Machine-learning estimates for materials that may not exist.

## ErRh2B2C [I4/mmm, tetragonal]
ML-r²SCAN results
width of the photon-energy range with hyperbolic dispersion: 0.000 eV

## Mg4Sc2Ag9Pd6 [C2/m, monoclinic]
ML-r²SCAN results
width of the photon-energy range with hyperbolic dispersion: 0.000 eV

## HfRuSi2 [Pnma, orthorhombic]
ML-r²SCAN results
width of the photon-energy range with hyperbolic dispersion: 0.000 eV

## La4Pr3Sm2Si12As6 [I-4]
ML-r²SCAN results
width of the photon-energy range with hyperbolic dispersion: 0.000 eV